Machine-learning estimates, not calculations

Calculations on bcc Mo(100)/cubic CdSe(100) with estimated r²SCAN+rVV10 (remark: this method failed a lab check: work of separation) yield a work of separation of 2.39 J/m².
With estimated r²SCAN+rVV10, we obtain for I-42m V3S(100) on F-43m TbNiSb(100) (remark: this method failed a lab check: work of separation) a work of separation of 2.94 J/m².
Calculations on P212121 ZnO2H2(001) on Ima2 Ca2Al2O5(010) with estimated r²SCAN+rVV10 yield a work of separation of 1.89 J/m².
With estimated r²SCAN+rVV10, we obtain for fcc Pd(111)/tetragonal Y₂BiO₂(101) a work of separation of 2.04 J/m².
With estimated r²SCAN+rVV10, we obtain for C15 NdPt₂(111)/orthorhombic Mo₂C(010) a work of separation of 3.88 J/m².
With estimated r²SCAN+rVV10, we obtain for Co(0001) deposited on TaN-terminated ε-Fe2N-structured Ta₂N(11−21) (remark: this method has passed no lab check, and failed one on pairs that react) a work of separation of 4.34 J/m².
Calculations on Cr(110) deposited on Fe2P-structured Pd₂Si(0001) with estimated r²SCAN+rVV10 (remark: this method has passed no lab check, and failed one on pairs that react) yield a work of separation of 3.33 J/m².
With estimated r²SCAN+rVV10, we obtain for β-Ta₂N(10-10)/trigonal SnS₂(0001) (remark: this method failed a lab check: work of separation) a work of separation of 2.53 J/m².
With estimated r²SCAN+rVV10, we obtain for orthorhombic Cu₂GeTe₃(101)/NaTl-type LiGa(111) a work of separation of 1.42 J/m².
With estimated r²SCAN+rVV10, we obtain for hexagonal HfB₂(10-11)/orthorhombic CsPbBr₃(010) (remark: this method failed a lab check: work of separation) a work of separation of 0.99 J/m².
With estimated r²SCAN+rVV10, we obtain for tetragonal YSi₂(001)/A15 Nb₃Te(100) a work of separation of 2.98 J/m².
With estimated r²SCAN+rVV10, we obtain for Bi(0001) deposited on B-type pentoxide-structured Ta₂O₅(100) (remark: this method failed a lab check: a work of adhesion's change between two substrates) a work of separation of 0.33 J/m².
Calculations on tetragonal Sn(101)/antifluorite Li₂O(111) with estimated r²SCAN+rVV10 (remark: this method failed a lab check: work of separation) yield a work of separation of 0.36 J/m².
With estimated r²SCAN+rVV10, we obtain for cubic CaO(100)/rhombohedral InSe(0001) a work of separation of 0.37 J/m².
Calculations on Pm-3m TmAu(110) on I4/mmm Nd2O2Te(103) with estimated r²SCAN+rVV10 (remark: this method failed a lab check: work of separation) yield a work of separation of 1.37 J/m².
Calculations on fcc Ag(110)/SiO₂(100) [I-42d] with estimated r²SCAN+rVV10 (remark: this method failed a lab check: work of separation) yield a work of separation of 1.57 J/m².